Estimates for ideal, clean interfaces

We ran ML-r²SCAN+rVV10 on the monoclinic Ti8Se3(001)/tetragonal CuAu(001) interface and found that its work of interfacial separation is 2.98 J/m².

We ran ML-r²SCAN+rVV10 on Pa-3 PdAs2(111) on R3m MoS2(0001) (remark: this method failed a lab check: work of separation) and found that its work of interfacial separation is 0.83 J/m².

When the monoclinic Nb2Se3(10-1)/cubic CaO(100) interface is calculated with ML-r²SCAN+rVV10 (remark: this method failed a lab check: work of separation), the work of interfacial separation is 0.55 J/m².

We ran ML-r²SCAN+rVV10 on the hexagonal ZrNi3(10-10)/hexagonal V2AlC(0001) interface and found that its work of interfacial separation is 5.35 J/m².